Pm-3m ScPt (111) on top of P6₃/mmc MoSe₂ (0001) was studied in ML-r2SCAN+rVV10 (remark: this method failed a lab check), where its ideal work of separation equals 1.0 J/m².
Within ML-r2SCAN+rVV10, P63/mmc Mg(0001) on I4/mmm ZrH2(101) (remark: this method failed a lab check) is found to have an ideal work of separation of 1.5 J/m².
Fm-3m Ag(100) on Pnma Pd3B(001), fit 2 was studied in ML-r2SCAN+rVV10 (remark: this method failed a lab check), where its ideal work of separation equals 2.6 J/m².
P-3m1 TiS₂ (0001) on top of Fddd Sc₂S₃ (001) was studied in ML-r2SCAN+rVV10 (remark: this method failed a lab check), where its ideal work of separation equals 0.4 J/m².
P63/mmc Re(0001) on P63/mmc CuAlO2(10-10) was studied in ML-r2SCAN+rVV10 (remark: this method failed a lab check), where its ideal work of separation equals 1.6 J/m².
F-43m NiMnSb (111) on top of Fm-3m Al (111) was studied in ML-r2SCAN+rVV10 (remark: this method failed a lab check), where its ideal work of separation equals 2.8 J/m².
P6/mmm ScB₂ (10-11) on top of P-3m1 SrMg₂As₂ (0001) was studied in ML-r2SCAN+rVV10 (remark: this method failed a lab check), where its ideal work of separation equals 1.3 J/m².
Within ML-r2SCAN+rVV10, Pm-3m TbHg (100) on top of P6₃/mmc Ti₂AlC (0001), fit 2 (remark: this method failed a lab check) is found to have an ideal work of separation of 3.2 J/m².
P4₂/mnm RuO₂ (100) on top of F-43m GaN (110) was studied in ML-r2SCAN+rVV10 (remark: this method failed a lab check), where its ideal work of separation equals 1.8 J/m².
Within ML-r2SCAN+rVV10, Fd-3m PrMg₂ (100) on top of Fm-3m Rb₂S (110) (remark: this method failed a lab check) is found to have an ideal work of separation of 0.7 J/m².
Within ML-r2SCAN+rVV10, P-42₁m BaS₃ (001) on top of P2₁/c Ba₃As₁₄ (010) (remark: this method failed a lab check) is found to have an ideal work of separation of 0.5 J/m².
Within ML-r2SCAN+rVV10, Im-3m Nb (100) on top of Fm-3m Mg₂Sn (110) (remark: this method failed a lab check) is found to have an ideal work of separation of 2.3 J/m².
P6₃/mmc Tb (0001) on top of Pnma Nb₂C (201) was studied in ML-r2SCAN+rVV10 (remark: this method failed a lab check), where its ideal work of separation equals 3.3 J/m².
P6₃/mmc InGaO₃ (0001) on top of Fm-3m Cu (111) was studied in ML-r2SCAN+rVV10 (remark: this method failed a lab check), where its ideal work of separation equals 1.4 J/m².
Within ML-r2SCAN+rVV10, I-42d CuAlTe₂ (001) on top of Fd-3m Ge (110), fit 4 (remark: this method failed a lab check) is found to have an ideal work of separation of 1.2 J/m².
R-3m NaInSe₂ (10-14) on top of Pm-3m CsPbCl₃ (110), fit 2 was studied in ML-r2SCAN+rVV10 (remark: this method failed a lab check), where its ideal work of separation equals 0.3 J/m².